Estimated by a model fitted to DFT

Calculations on tungsten carbide (10-10)/tetrairon nitride (111) with ML-predicted r²SCAN+rVV10 yield an ideal work of separation of 5.45 J m-2.
Calculations on Pmc21 AlGaN2(010) [wurtzite (10-10)] on P-3m1 Cs2PtC2(11-20) with ML-predicted r²SCAN+rVV10 yield an ideal work of separation of 0.82 J m-2.
Calculations on P4/nmm PrOCl(001) on P42/nmc HfO2(001) with ML-predicted r²SCAN+rVV10 yield an ideal work of separation of 0.38 J m-2.
Calculations on titanium trialuminide (112)/diniobium carbide (100) with ML-predicted r²SCAN+rVV10 yield an ideal work of separation of 3.32 J m-2.
With ML-predicted r²SCAN+rVV10, we obtain for Hf3Ge (100)/zirconium monotelluride (10-10) an ideal work of separation of 1.88 J m-2.
With ML-predicted r²SCAN+rVV10, we obtain for P63/mmc Ru(10-11) on Pm-3m YZn(110) an ideal work of separation of 3.87 J m-2.
With ML-predicted r²SCAN+rVV10, we obtain for R-3c IrF3(10-14) on Pnma SrGd2O4(001) an ideal work of separation of 2.79 J m-2.
Calculations on Zr5Te4 (110)/ZrPtGe (100) with ML-predicted r²SCAN+rVV10 yield an ideal work of separation of 2.24 J m-2.
With ML-predicted r²SCAN+rVV10, we obtain for sodium (110) in contact with TaN-terminated ditantalum nitride (11−21) (ε-Fe2N type) (remark: this method has passed no lab check, and failed one on pairs that react) an ideal work of separation of 1.2 J m-2.
Calculations on tin (101)/ZrPtGe (001) with ML-predicted r²SCAN+rVV10 yield an ideal work of separation of 2.29 J m-2.
Calculations on platinum ditelluride (0001)/palladium (110) with ML-predicted r²SCAN+rVV10 yield an ideal work of separation of 2.11 J m-2.
With ML-predicted r²SCAN+rVV10, we obtain for P63/mmc SrAgP(0001) on P-3m1 HfS2(0001) an ideal work of separation of 1.05 J m-2.
With ML-predicted r²SCAN+rVV10, we obtain for CZTS (100)/La4Ti3O12 (10-14) an ideal work of separation of 1.4 J m-2.
Calculations on nickel diantimonide (010)/gadolinium tantalate (010) with ML-predicted r²SCAN+rVV10 (remark: this method failed a lab check: work of separation) yield an ideal work of separation of 0.34 J m-2.
With ML-predicted r²SCAN+rVV10, we obtain for Cr3C (001)/HoRh (111) an ideal work of separation of 4.04 J m-2.
With ML-predicted r²SCAN+rVV10, we obtain for Cu3Au (110)/PtSn2 (110) an ideal work of separation of 2.22 J m-2.
With ML-predicted r²SCAN+rVV10, we obtain for P-3m1 Sb2Te(0001) on Fm-3m TiC(100) an ideal work of separation of 0.66 J m-2.
With ML-predicted r²SCAN+rVV10, we obtain for Cu3Au (111) in contact with ditantalum silicide (112) (CuAl2 type) (remark: this method has passed no lab check, and failed one on pairs that react) an ideal work of separation of 3.24 J m-2.
With ML-predicted r²SCAN+rVV10, we obtain for Im-3m Fe(111) on Fm-3m VN(100) an ideal work of separation of 3.21 J m-2.
With ML-predicted r²SCAN+rVV10, we obtain for cubic tantalum nitride (100)/lanthanum tantalate (001) (remark: this method failed a lab check: work of separation) an ideal work of separation of 1.12 J m-2.
Calculations on dititanium oxide (01-11)/Nb2Se (001) with ML-predicted r²SCAN+rVV10 yield an ideal work of separation of 1.97 J m-2.
With ML-predicted r²SCAN+rVV10, we obtain for gallium selenide (0001) (P63/mmc)/La2Pd2O5 (110) an ideal work of separation of 0.49 J m-2.
Calculations on C2/m TaAs2(20-1) on P63/mmc RhTe(10-10) with ML-predicted r²SCAN+rVV10 yield an ideal work of separation of 0.96 J m-2.
With ML-predicted r²SCAN+rVV10, we obtain for hexagonal silicon nitride (10-10)/SrAgP (0001) an ideal work of separation of 1.85 J m-2.
Calculations on LaGa2 (10-11)/cubic tantalum nitride (100) with ML-predicted r²SCAN+rVV10 yield an ideal work of separation of 1.65 J m-2.
Calculations on Ta4AlC3 (0001)/dysprosium (10-11) with ML-predicted r²SCAN+rVV10 yield an ideal work of separation of 3.14 J m-2.
With ML-predicted r²SCAN+rVV10, we obtain for Ti2AlC (0001)/YCu5 (10-10) an ideal work of separation of 3.56 J m-2.
With ML-predicted r²SCAN+rVV10, we obtain for Ta3Al2C (100)/MgAu (100) an ideal work of separation of 3.25 J m-2.
Calculations on hafnium dihydride (101)/cobalt monogermanide (001) with ML-predicted r²SCAN+rVV10 yield an ideal work of separation of 3.08 J m-2.
With ML-predicted r²SCAN+rVV10, we obtain for Pnma Ni2Si(101) on R-3m NaN3(01-12) (remark: this method failed a lab check: work of separation) an ideal work of separation of 0.62 J m-2.
Calculations on tantalum diboride (10-11)/RbLaS2 (0001) with ML-predicted r²SCAN+rVV10 (remark: this method failed a lab check: work of separation) yield an ideal work of separation of 0.29 J m-2.
With ML-predicted r²SCAN+rVV10, we obtain for tantalum nitride (10-10) (P-62m)/Lu2WO6 (100) (remark: this method failed a lab check: work of separation) an ideal work of separation of 2.59 J m-2.